Estimated by a model fitted to DFT

SrPd5(10-10) (P6/mmm)/Os(0001) (P6_3/mmc) by ML-predicted r²SCAN+rVV10 => work of separation per unit area 3.89 J/m^2
BaNbO3(100) (Pm-3m)/CuAl(001) (C2/m) by ML-predicted r²SCAN+rVV10 => work of separation per unit area 2.15 J/m^2
TmTl(110) (Pm-3m)/La(0001) (P6_3/mmc) by ML-predicted r²SCAN+rVV10 => work of separation per unit area 1.85 J/m^2
IrGe(011) (Pnma)/Pd4S(110) (P-42_1c) by ML-predicted r²SCAN+rVV10 => work of separation per unit area 3.13 J/m^2
PdCoO2(01-12) (R-3m)/Ni3B(001) (Pnma) by ML-predicted r²SCAN+rVV10 => work of separation per unit area 2.56 J/m^2
P-4m2 CdZnTe2(112) [zincblende (110)] on P6222 CrSi2(10-10) by ML-predicted r²SCAN+rVV10 => work of separation per unit area 1.5 J/m^2
TbZn(100) (Pm-3m)/NbP(103) (I4_1md) by ML-predicted r²SCAN+rVV10 => work of separation per unit area 3.12 J/m^2
Al(001)–Sn-ended CaSnO3(010) (orthorhombic perovskite structure) interface by ML-predicted r²SCAN+rVV10 (remark: this method failed a lab check: a work of adhesion's change between two substrates) => interface separation energy 2.48 J/m^2